Surrogate-model predictions

Crystal & Symmetry & Case & Functional & Binding energy (positive if they attract) (Lu_Hf(-1) + N_O(+3) → Lu_Hf–N_O(+2)) [eV] \\
\hline
monoclinic HfO2 & P21/c & Lu on Hf's site next to N on O's site & estimated HSE06 & 1 \\